Surrogate-model predictions for materials that may not exist:

crystal  method  remark  result
Pnnm CrB4(001)/P6_3/mmc Er(0001) interface  ML-r2SCAN+rVV10  this method failed a lab check  work of separation 4.2 J/m²
P2_1/c Ca3WO6(10-1) grown on P3_221 SiO2(01-11)  ML-r2SCAN+rVV10 with HSE06 band edges  -  barrier height for holes going from Ca3WO6 to SiO2 1.3 eV